Surrogate-model predictions

estimated r2SCAN+rVV10 gives Ta(110) on YB6(111) (calcium hexaboride structure) (remark: this method has passed no lab check, and failed one on pairs that react) a W_sep of 4.38 J/m2. estimated r2SCAN+rVV10 predicts that P63/mmc NiSb(0001) on P6/mmm BaAg5(0001) has a W_sep of 2.17 J/m2. estimated r2SCAN+rVV10 gives scheelite CaWO₄ (112) deposited on tetragonal CuGaSe₂ (101) a W_sep of 0.5 J/m2. estimated r2SCAN+rVV10 gives I-42d MgSiAs2(110) on I4/mmm CaO2(001) a W_sep of 2.24 J/m2. estimated r2SCAN+rVV10 predicts that orthorhombic Cu₂GeTe₃ (010) deposited on tetragonal BaCu₂O₂ (001) (remark: this method failed a lab check: work of separation) has a W_sep of 0.82 J/m2. estimated r2SCAN+rVV10 predicts that tetragonal TiSb₂ (112) deposited on hexagonal Ti₃Se₄ (101̄0) has a W_sep of 1.38 J/m2. estimated r2SCAN+rVV10 gives Pm-3m RbGeI3(110) on Fm-3m RbF(100) a W_sep of 0.13 J/m2. estimated r2SCAN+rVV10 predicts that half-Heusler LiZnN (110) deposited on cubic BaZrO₃ (110) has a W_sep of 1.47 J/m2. estimated r2SCAN+rVV10 predicts that cubic Cu₃Au (100) deposited on hexagonal VB₂ (101̄2) has a W_sep of 3.89 J/m2. estimated r2SCAN+rVV10 gives Cmcm FeAl6(100) on Pm-3m PdCu3(110) a W_sep of 3.99 J/m2. estimated r2SCAN+rVV10 gives orthorhombic BaAg₂ (011) deposited on trigonal Ta₂C (0001) a W_sep of 1.97 J/m2. estimated r2SCAN+rVV10 predicts that C2/m Nb2Se(001) on Pnma Sr3GeO(010) (remark: this method failed a lab check: work of separation) has a W_sep of 1.17 J/m2.